Machine-learning estimates, not calculations

SiC, vacancy-mediated Zr_Si (V_Si partner) with charge 0, 3C by estimated HSE06 → migration barrier 5.72 eV